Surrogate-model predictions

According to ML-estimated HSE06 hybrid DFT, Fe at the Zr position paired with F in an interstitial position in monoclinic zirconium(IV) oxide in P2₁/c has a binding energy (positive if they attract) (between neutral defects) of 0.58 eV.
According to ML-predicted HSE06 hybrid DFT, Y at the Ti position paired with Cl in an interstitial position in anatase titanium(IV) oxide in I4₁/amd has a binding energy (positive if they attract) (Y_Ti(-1) + Cl_i(+1) → Y_Ti–Cl_i(0)) of 0.37 eV.